Surrogate-model predictions

GaAs (space group F-43m), Si in interstitial configuration with charge +4, zinc-blende / ML-estimated r2SCAN / rate-limiting migration barrier 1.65 eV
HfO2, interstitial Fe atoms [+1], monoclinic / ML-predicted HSE06 / migration barrier 2.93 eV
TiSi2, Ba_Ti bound to a nearest-neighbour Ti vacancy, C54 / ML-estimated r2SCAN / migration enthalpy 3.59 eV
MgO (space group Fm-3m), B migration by the vacancy mechanism, rock-salt, on Mg's site, paired with a vacancy of Mg, charge -1 / ML-predicted r2SCAN / hopping barrier for long-range diffusion 2.14 eV
2H-WS2 (space group P63/mmc), C_S-Mn_W pair / estimated HSE06 / binding energy (positive if they attract) (C_S(0) + Mn_W(0) → C_S–Mn_W(0)) 0.6 eV
ceria (CeO2) (space group Fm-3m), O monovacancy next to the O monovacancy / ML-estimated HSE06 / binding energy for E_F pinned at mid-gap -0.55 eV
ZrO2, Co(i) in charge state 0, monoclinic / ML-r2SCAN / long-range migration barrier 2.04 eV
zinc-blende InP (space group F-43m), Cr_i-Li_i complex / ML-estimated HSE06 (remark: shallow levels aren't counted) / energy of the +2/+1 transition above the valence band top 0.69 eV
bixbyite Sc2O3, La on Sc's site next to Re on Sc's site / estimated HSE06 (remark: shallow levels aren't counted) / position of the -2/-3 level above the VBM 5.67 eV
α-Al2O3, substitutional tin on the aluminum sublattice paired with zinc substituting for aluminum / ML-HSE06 / binding energy (positive if they attract) (Sn_Al(+1) + Zn_Al(-1) → Sn_Al–Zn_Al(0)) 0.63 eV
ZnTe (space group F-43m), Mo migration by the vacancy mechanism, zinc-blende, on Zn's site, paired with a vacancy of Zn, charge +2 / surrogate HSE06 / migration barrier 1.84 eV
cubic BN, Ni_i interstitial beside silicon in place of one boron atom / ML-HSE06 / binding energy (positive if they attract) (Fermi level at the conduction band's bottom) 2.81 eV
β-Ga2O3, substitutional Mo on the Ga sublattice paired with S replacing an O atom / surrogate HSE06 (remark: shallow levels aren't counted) / ε(+1/0) above the valence band maximum 3.06 eV
Hf0.5Zr0.5O2 in hafnia's polar orthorhombic form, with Hf and Zr in alternate (001) planes, nearest-neighbour pair of substitutional Zn on the Zr site and C substituting for Zr / ML-estimated HSE06 / pair binding energy for a Fermi level at the host's own trapped hole's level 0.99 eV
3C-SiC, Al replacing a C atom next to a Cu atom at an interstitial site / surrogate HSE06 (remark: shallow levels aren't counted) / +1/0 thermodynamic level (from VBM) 0.97 eV
bixbyite In2O3, S on O's site next to a vacancy of In / estimated HSE06 (remark: shallow levels aren't counted) / +3/+2 level relative to the VBM 1.68 eV
SiO2, mobile interstitial Te with charge 0, α-quartz / surrogate r2SCAN / diffusion barrier 0.58 eV
rutile SnO2 (space group P42/mnm), C_O-N_O complex / ML-predicted HSE06 / binding energy (positive if they attract) (Fermi level at the valence band's top) -1.69 eV
C (space group Fd-3m), complex of a F interstitial and interstitial H / ML-predicted HSE06 / fixed-charge binding energy for F_i(-1) + H_i(0) → F_i–H_i(-1) 0.51 eV
Si2N2O (space group Cmc21), O_N-Sb_Si complex / estimated HSE06 (remark: shallow levels aren't counted) / transition level above valence band (+2/0) 2.07 eV
TiC (space group Fm-3m), substitutional P on the Ti sublattice diffusing with a Ti vacancy, rock-salt / surrogate r2SCAN / kinetic barrier to long-range diffusion 4.54 eV
zinc-blende ZnSe, interstitial Co next to interstitial Fe / surrogate HSE06 / binding energy (positive if they attract) (between neutral defects) 0.31 eV
rutile TiO2, one N atom in an interstitial position directly beside Br substituting for O / estimated HSE06 (remark: shallow levels aren't counted) / transition level below conduction band (+4/+3) 2.59 eV
GaN (space group P63mc), Te_int^0, wurtzite / surrogate r2SCAN / kinetic barrier to long-range diffusion 1.29 eV